Estimates, from a fitted model

At ambient conditions the ML-estimated Young's modulus of Ti0.19Zr1.81O4 is 270 gigapascals.
La₀.₃₂Ho₂.₆₈NbO₇ is characterized by an ML-estimated Young's modulus of 193 GPa.